Estimates for ideal, clean interfaces

{"compound": "Imma BaAg2(011) grown on Pnma TiB(001)", "method": "ML-estimated r²SCAN+rVV10", "work of separation per unit area [J/m^2]": 2}
{"compound": "P-3m1 Ta2C(0001) grown on P6322 BaAl2O4(0001)", "method": "ML-estimated r²SCAN+rVV10", "remark": "this method failed a lab check: work of separation", "work of separation per unit area [J/m^2]": 2.74}
{"compound": "K(110) on GeO2(101) (rutile structure)", "method": "ML-estimated r²SCAN+rVV10", "remark": "this method failed a lab check: a work of adhesion's change between two substrates", "interface separation energy [J/m^2]": 1.26}
{"compound": "P4/mmm MnPt(001) grown on Cmcm BaPd(111)", "method": "ML-estimated r²SCAN+rVV10", "work of separation per unit area [J/m^2]": 2.26}
{"compound": "P42/mnm RuO2(110) grown on I4/mmm Ca4As2O(001)", "method": "ML-estimated r²SCAN+rVV10", "remark": "this method failed a lab check: work of separation", "work of separation per unit area [J/m^2]": 1.55}
{"compound": "Cmmm Nb5B6(010) grown on Fm-3m BaSe(100)", "method": "ML-estimated r²SCAN+rVV10", "remark": "this method failed a lab check: work of separation", "work of separation per unit area [J/m^2]": 1.35}
{"compound": "I41/amd YSi2(101) grown on Pbcn CaNb2O6(100)", "method": "ML-estimated r²SCAN+rVV10", "remark": "this method failed a lab check: work of separation", "work of separation per unit area [J/m^2]": 1.28}
{"compound": "Fm-3m Pt(111) grown on I-42m Cu2CdSiTe4(110)", "method": "ML-estimated r²SCAN+rVV10", "remark": "this method failed a lab check: work of separation", "work of separation per unit area [J/m^2]": 1.82}
{"compound": "Pm-3m CoAl(110) grown on Pnma NdRhO3(001)", "method": "ML-estimated r²SCAN+rVV10", "remark": "this method failed a lab check: work of separation", "work of separation per unit area [J/m^2]": 3}
{"compound": "Si-terminated FeSi-type CoSi(111) with a TiN(001) overlayer", "method": "ML-estimated r²SCAN+rVV10", "remark": "this method has passed no lab check, and failed one on pairs that react", "interface separation energy [J/m^2]": 1.88}
{"compound": "Ga-terminated 211 MAX-type Ti2GaC(0001) with a Sr(001) overlayer", "method": "ML-estimated r²SCAN+rVV10", "remark": "this method has passed no lab check, and failed one on pairs that react", "interface separation energy [J/m^2]": 1.62}
{"compound": "Fm-3m ZrB12(110) on Pm-3m AuZn(110)", "method": "ML-estimated r²SCAN+rVV10", "work of separation per unit area [J/m^2]": 2.71}
{"compound": "Im-3m Ta(110) on Pmn21 Ag3AsS4(010)", "method": "ML-estimated r²SCAN+rVV10", "remark": "this method failed a lab check: work of separation", "work of separation per unit area [J/m^2]": 3.51}
{"compound": "R32 Ni3S2(21-31) grown on Pnnm PtGe2(010)", "method": "ML-estimated r²SCAN+rVV10", "work of separation per unit area [J/m^2]": 1.2}
{"compound": "P213 ZrOS(100) grown on P-4m2 AlInAs2(001) [zincblende (100)]", "method": "ML-estimated r²SCAN+rVV10", "work of separation per unit area [J/m^2]": 1.67}
{"compound": "Pm-3m CuAu3(100) grown on I-42d ZnSnP2(100)", "method": "ML-estimated r²SCAN+rVV10", "remark": "this method failed a lab check: work of separation", "work of separation per unit area [J/m^2]": 1.88}
{"compound": "P-3m1 SiTe2(0001) grown on I4/mmm HfH2(112)", "method": "ML-estimated r²SCAN+rVV10", "work of separation per unit area [J/m^2]": 1.85}
{"compound": "Cmcm NiB(010) on C2/m Lu2Si2O7(010)", "method": "ML-estimated r²SCAN+rVV10", "remark": "this method failed a lab check: work of separation", "work of separation per unit area [J/m^2]": 0.96}
{"compound": "Fd-3m Bi2Ru2O7(110) on P4132 Ta3Al2C(110)", "method": "ML-estimated r²SCAN+rVV10", "work of separation per unit area [J/m^2]": 4.72}
{"compound": "Fm-3m CoSi2(111) grown on P63/mmc Ti(0001)", "method": "ML-estimated r²SCAN+rVV10", "work of separation per unit area [J/m^2]": 4.41}
{"compound": "P21/m HfTe3(001) grown on Pna21 BiInO3(110)", "method": "ML-estimated r²SCAN+rVV10", "remark": "this method failed a lab check: work of separation", "work of separation per unit area [J/m^2]": 0.32}
{"compound": "Y(0001) on HfO2(110) (polar orthorhombic hafnia structure)", "method": "ML-estimated r²SCAN+rVV10", "remark": "this method failed a lab check: a work of adhesion's change between two substrates", "interface separation energy [J/m^2]": 2.28}
{"compound": "P6/mmm ScB2(10-11) grown on Fm-3m LaTe(100)", "method": "ML-estimated r²SCAN+rVV10", "work of separation per unit area [J/m^2]": 1.98}
{"compound": "I4/mmm Sr4P2O(101) grown on Cmc21 Mg2PN3(100)", "method": "ML-estimated r²SCAN+rVV10", "work of separation per unit area [J/m^2]": 1.13}
{"compound": "P6/mmm BaAg5(0001) grown on P-3m1 Ti2O(0001)", "method": "ML-estimated r²SCAN+rVV10", "work of separation per unit area [J/m^2]": 3.09}
{"compound": "Sn-terminated 211 MAX-type Zr2SnC(0001) with an Ir(001) overlayer", "method": "ML-estimated r²SCAN+rVV10", "remark": "this method has passed no lab check, and failed one on pairs that react", "interface separation energy [J/m^2]": 4.34}
{"compound": "P63/mmc Ti(10-11) grown on R-3m HgIn(10-14)", "method": "ML-estimated r²SCAN+rVV10", "work of separation per unit area [J/m^2]": 2.67}
{"compound": "I4/mmm WSi2(001) on I4/mmm Ba2HfS4(001)", "method": "ML-estimated r²SCAN+rVV10", "remark": "this method failed a lab check: work of separation", "work of separation per unit area [J/m^2]": 0.88}
{"compound": "I-42d SiO2(001) on Fm-3m ThO2(111)", "method": "ML-estimated r²SCAN+rVV10", "work of separation per unit area [J/m^2]": 2.26}
{"compound": "rock salt-type BaO(110) with an Ag(111) overlayer", "method": "ML-estimated r²SCAN+rVV10", "remark": "this method failed a lab check: a work of adhesion's change between two substrates", "interface separation energy [J/m^2]": 0.78}
{"compound": "C2/m TaTe2(20-1) grown on P4/nmm CaHBr(001)", "method": "ML-estimated r²SCAN+rVV10", "remark": "this method failed a lab check: work of separation", "work of separation per unit area [J/m^2]": 0.21}
{"compound": "P42/mnm SnO2(100) on P4/nmm LaSF(001)", "method": "ML-estimated r²SCAN+rVV10", "work of separation per unit area [J/m^2]": 0.51}